Estimated by a model fitted to DFT

We ran ML-HSE06 on the V_Si-Li_i pair in 4H-SiC (remark: shallow levels aren't counted) and found that its 0/-1 thermodynamic level below the CBM is 1.64 eV. When a defect pair of interstitial vanadium and an oxygen interstitial in monoclinic HfO2 (No. 14) is calculated with surrogate HSE06, the binding energy (positive if they attract) (Fermi level at mid-gap) is 1.86 eV. When the first-neighbour pair formed by P on the Si sublattice and Ag at a site normally held by Si in silicon is calculated with estimated HSE06, the energy gain upon Ag_Si(-2) + P_Si(+1) → Ag_Si–P_Si(-1) is 1.43 eV. When the -1 state of interstitial Ga in SiO2 (α-quartz) is calculated with estimated HSE06, the hopping barrier for long-range diffusion is 0.68 eV.